These calculated values have been blurred a little, so none is exact

Calculations on diffusion of C-site B via C vacancies in 4H-carborundum (1+ charge state) with approximate HSE06 hybrid DFT yield a migration barrier in the (0 0 1) plane of 5.16 eV.
With approximate HSE06 hybrid DFT, we obtain for the C–Li complex (C_O–Li_i) in low quartz (silicon(IV) oxide) an E_bind (C_O′ + Li_i^• -> (C_O–Li_i)^×, energy released on pairing) of 1.48 eV.
Calculations on the Al–As complex (Al_Ga–As_N) in wurtzite gallium mononitride with approximate HSE06 hybrid DFT yield an E_bind (Al_Ga^× + As_N^• + h⁺ -> (Al_Ga–As_N)^••, energy released on pairing) of -0.03 eV.
With approximate r2SCAN meta-GGA, we obtain for Ar interstitial migration in monoclinic hafnium(IV) oxide (neutral charge state) a migration barrier in the (1 0 0) plane of 2.16 eV.
With approximate HSE06 hybrid DFT, we obtain for Al on Hf's site next to Mg on Hf's site in HfZrO4 [Pc] (an ordered alloy) an E_bind (Fermi energy at the conduction band edge, energy released on pairing) of 0.07 eV.
With approximate HSE06 hybrid DFT, we obtain for Ca on Zr's site next to N on O's site in monoclinic ZrO2 [P21/c] an E_bind (Fermi energy at the conduction band edge, energy released on pairing) of -0.76 eV.